Estimated by a model fitted to DFT

When the Pm-3m ScPt3 (111)/C2/c Ta2O5 (100) interface is calculated with ML-predicted r2SCAN+rVV10 (remark: this method failed a lab check: work of separation), the W_sep is 1.69 J/m².
We ran ML-predicted r2SCAN+rVV10 on P-3m1 PtTe2(0001) on I4/mcm Zr2Ni(211) and found that its W_sep is 2.22 J/m².
We ran ML-predicted r2SCAN+rVV10 on the Fm-3m NbN (100)/P4/mbm Nb3Si2 (100) interface and found that its W_sep is 2.88 J/m².
When the Pm-3m NbO (100)/I4/mmm Sr4As2O (001) interface is calculated with ML-predicted r2SCAN+rVV10 (remark: this method failed a lab check: work of separation), the W_sep is 1.62 J/m².
We ran ML-predicted r2SCAN+rVV10 on the I4/mmm NbGa3 (101)/Pm-3m TmAu (110) interface and found that its W_sep is 2.59 J/m².
When the Pm-3m TiTc (111)/Fm-3m Na2S (111) interface is calculated with ML-predicted r2SCAN+rVV10 (remark: this method failed a lab check: work of separation), the W_sep is 1.34 J/m².
We ran ML-predicted r2SCAN+rVV10 on the P63/mmc Zr2InN (10-10)/C2221 Y3TaO7 (110) interface (remark: this method failed a lab check: work of separation) and found that its W_sep is 1.39 J/m².
When P4mm BaTiO3(100) on Pnnm OsP2(101) is calculated with ML-predicted r2SCAN+rVV10, the W_sep is 1.76 J/m².
We ran ML-predicted r2SCAN+rVV10 on the Pnma MoO3 (100)/P-3m1 SnS2 (0001) interface and found that its W_sep is 0.15 J/m².
We ran ML-predicted r2SCAN+rVV10 on Pm-3m HoHg(100) on R-3m Sb(0001) and found that its W_sep is 1.96 J/m².
When the Fm-3m LaTe (100)/Fm-3m Rh2P (111) interface is calculated with ML-predicted r2SCAN+rVV10, the W_sep is 2.1 J/m².
When Ce (001)/rock salt-structured SrO (110) is calculated with ML-predicted r2SCAN+rVV10 (remark: this method failed a lab check: a work of adhesion's change between two substrates), the W_sep is 1.78 J/m².
We ran ML-predicted r2SCAN+rVV10 on the I4/m Hf5Te4 (110)/P213 FeSi (110) interface (remark: this method failed a lab check: work of separation) and found that its W_sep is 1.81 J/m².
When I4/mmm Ba2PbO4(112) on Cmcm CaPtO3(010) is calculated with ML-predicted r2SCAN+rVV10, the W_sep is 2.59 J/m².
When Cc Ga2S3(010) on Pnma CuSbS2(001) is calculated with ML-predicted r2SCAN+rVV10, the W_sep is 0.49 J/m².
When the Fm-3m Au (110)/Pm-3m CsAu (100) interface is calculated with ML-predicted r2SCAN+rVV10 (remark: this method failed a lab check: work of separation), the W_sep is 1.46 J/m².